Estimates for ideal, clean interfaces

formula; theory; remark; work of separation [J/m²]
NaCl(100) (Fm-3m)/Ag3PO4(100) (P-43n) interface; ML-estimated r2SCAN+rVV10; -; 0.5
Cr3Si(111) (Pm-3n)/InN(0001)A (P63mc) interface; ML-estimated r2SCAN+rVV10; this method failed a lab check: work of separation; 3.6
P-3m1 PtSe2(0001) on P63/mcm Ti5Si3(0001); ML-estimated r2SCAN+rVV10; -; 2.2
NaN3(11-20) (R-3m)/CsCl(110) (Pm-3m) interface; ML-estimated r2SCAN+rVV10; -; 0.4
ScPt(110) (Pm-3m)/IrO2(100) (P42/mnm) interface; ML-estimated r2SCAN+rVV10; -; 4.7
CoGe(001) (C2/m)/AuZn(100) (Pm-3m) interface; ML-estimated r2SCAN+rVV10; -; 3.1
film of Sb(0001) on BaF2(111); ML-estimated r2SCAN+rVV10; this method failed a lab check: a work of adhesion's change between two substrates; 0.2
CuAu(110) (P4/mmm)/TaC(100) (Fm-3m) interface; ML-estimated r2SCAN+rVV10; -; 2.1
NbN(10-11) (P-6m2)/K(100) (Im-3m) interface; ML-estimated r2SCAN+rVV10; -; 0.8
P63/mmc Ti3SiC2(0001) on Pm-3m LaZn(100); ML-estimated r2SCAN+rVV10; -; 3.1
HgIn(01-12) (R-3m)/La2O3(01-11) (P-3m1) interface; ML-estimated r2SCAN+rVV10; this method failed a lab check: work of separation; 0.7
film of AgMg(110) on CaMoO4(112); ML-estimated r2SCAN+rVV10; this method failed a lab check: a work of adhesion's change between two substrates; 0.8
Fm-3m Ir(111) on Amm2 La4O4Se3(110); ML-estimated r2SCAN+rVV10; this method failed a lab check: work of separation; 1.8
HfIr3(100) (Pm-3m)/YSe(100) (Fm-3m) interface; ML-estimated r2SCAN+rVV10; -; 3.5
Nb2GaC(0001) (P63/mmc)/KMgF3(100) (Pm-3m) interface; ML-estimated r2SCAN+rVV10; this method failed a lab check: work of separation; 0.9
BaNbO3(111) (Pm-3m)/Sb(0001) (R-3m) interface; ML-estimated r2SCAN+rVV10; -; 1.5
RbI(110) (Fm-3m)/BaI2(101) (Pnma) interface; ML-estimated r2SCAN+rVV10; -; 0.3
BaHfN2(001) (P4/nmm)/NaBr(100) (Fm-3m) interface; ML-estimated r2SCAN+rVV10; -; 0.7
P63mc Ru7B3(0001) on P-3m1 Ti2O(0001); ML-estimated r2SCAN+rVV10; -; 6.3
CuPd(110) on HfSi2(111) (C49 structure); ML-estimated r2SCAN+rVV10; this method has passed no lab check, and failed one on pairs that react; 3.7
In(001) (I4/mmm)/KI(100) (Fm-3m) interface; ML-estimated r2SCAN+rVV10; this method failed a lab check: work of separation; 0.3
R-3m SrSn2As2(0001) on Pmmn Cu3Sn(021); ML-estimated r2SCAN+rVV10; -; 0.8
NiBr2(0001) (R-3m)/ZrS2(0001) (P-3m1) interface; ML-estimated r2SCAN+rVV10; -; 0.3
R-3m KYS2(10-14) on F-43m LiZnP(110); ML-estimated r2SCAN+rVV10; -; 0.8
NbRh3(100) (Pm-3m)/Al(100) (Fm-3m) interface; ML-estimated r2SCAN+rVV10; -; 6
film of Ir(111) on SrO-terminated SrTiO3(001); ML-estimated r2SCAN+rVV10; this method failed a lab check: a work of adhesion's change between two substrates; 1
Pd(001) on GeO2(101) (rutile structure); ML-estimated r2SCAN+rVV10; this method failed a lab check: a work of adhesion's change between two substrates; 1.6
Hf(0001) (P63/mmc)/AgAlO2(10-10) (P63/mmc) interface; ML-estimated r2SCAN+rVV10; this method failed a lab check: work of separation; 3.6
Cmc21 MoP2(010) on R-3m PdCoO2(01-12); ML-estimated r2SCAN+rVV10; -; 1.3
P63mc MoN(10-11) on P63/mmc AlTi4N3(0001); ML-estimated r2SCAN+rVV10; -; 5
LaBr3(10-10) (P63/m)/K2PdCl4(100) (P4/mmm) interface; ML-estimated r2SCAN+rVV10; -; 0.2
Pm-3m ZrRu(100) on P6/mmm LaZn5(0001); ML-estimated r2SCAN+rVV10; -; 3.8